ML-r²SCAN gives ScCoAg (P-62m) a root mean square (RMS) electron velocity on the Fermi surface of 2.7 ×10⁵ m/s.
ML-r²SCAN predicts that Nb12In3Bi (Pmmm) has a root mean square (RMS) electron velocity on the Fermi surface of 2.0 ×10⁵ m/s.
ML-r²SCAN gives TiMnVRh9 (Fd-3m) a root mean square (RMS) electron velocity on the Fermi surface of 4.1 ×10⁵ m/s.
ML-r²SCAN predicts that Cr2MnAuP (Pmm2) has a root mean square (RMS) electron velocity on the Fermi surface of 3.6 ×10⁵ m/s.
ML-r²SCAN+rVV10 predicts that BiTaSe4 (C2/m) has a root mean square (RMS) electron velocity on the Fermi surface of 2.9 ×10⁵ m/s.
ML-r²SCAN gives Co3Be2Al (P-3m1) a root mean square (RMS) electron velocity on the Fermi surface of 4.5 ×10⁵ m/s.
ML-r²SCAN predicts that ScV2Si2C (P4/mmm) has a root mean square (RMS) electron velocity on the Fermi surface of 3.4 ×10⁵ m/s.
ML-r²SCAN predicts that SrAg6Al3 (P21/m) has a root mean square (RMS) electron velocity on the Fermi surface of 6.4 ×10⁵ m/s.
ML-r²SCAN predicts that Pd9Au2Bi (P4/mmm) has a root mean square (RMS) electron velocity on the Fermi surface of 2.9 ×10⁵ m/s.
ML-r²SCAN gives Y2TiNb3Cr12 (F222) a root mean square (RMS) electron velocity on the Fermi surface of 1.9 ×10⁵ m/s.
ML-r²SCAN predicts that Ca3CoC4 (C2/m) has a root mean square (RMS) electron velocity on the Fermi surface of 3.2 ×10⁵ m/s.
ML-r²SCAN predicts that Nb4Cr3Ru (Pmmm) has a root mean square (RMS) electron velocity on the Fermi surface of 5.5 ×10⁵ m/s.
ML-r²SCAN predicts that Cu4SeO3 (Pmn21) has a root mean square (RMS) electron velocity on the Fermi surface of 1.7 ×10⁵ m/s.
ML-r²SCAN predicts that NbCrFeAl (F-43m) has a root mean square (RMS) electron velocity on the Fermi surface of 2.3 ×10⁵ m/s.
ML-r²SCAN gives Sr2Ca3Au4 (P21/c) a root mean square (RMS) electron velocity on the Fermi surface of 3.7 ×10⁵ m/s.
ML-r²SCAN predicts that Gd2FeInC (P4/mmm) has a root mean square (RMS) electron velocity on the Fermi surface of 3.5 ×10⁵ m/s.
ML-r²SCAN gives Mg2Ga5 (C2/c) a root mean square (RMS) electron velocity on the Fermi surface of 10 ×10⁵ m/s.
ML-r²SCAN predicts that Cu6FeTlS8 (F-43m) has a root mean square (RMS) electron velocity on the Fermi surface of 2.7 ×10⁵ m/s.
ML-r²SCAN gives Ce3Zn11 (Immm) a root mean square (RMS) electron velocity on the Fermi surface of 2.5 ×10⁵ m/s.
ML-r²SCAN predicts that YRu2Si2 (I4/mmm) has a root mean square (RMS) electron velocity on the Fermi surface of 5.8 ×10⁵ m/s.
ML-r²SCAN gives NiCu2Zn5 (I4/mmm) a root mean square (RMS) electron velocity on the Fermi surface of 10 ×10⁵ m/s.
ML-r²SCAN+rVV10 gives La3GeRu (Cmcm) a root mean square (RMS) electron velocity on the Fermi surface of 3.0 ×10⁵ m/s.
ML-r²SCAN+rVV10 gives Sr2YTa3Se7O2 (R3) a root mean square (RMS) electron velocity on the Fermi surface of 2.8 ×10⁵ m/s.
ML-r²SCAN gives BaTiGa11 (C2/m) a root mean square (RMS) electron velocity on the Fermi surface of 6.1 ×10⁵ m/s.